Task: estimate the ML-HSE06 result for amorphous Sb21As16Te40Se23 (remark: a learned potential made the glass).
Answer: predicted bandgap without tail states 1.41 eV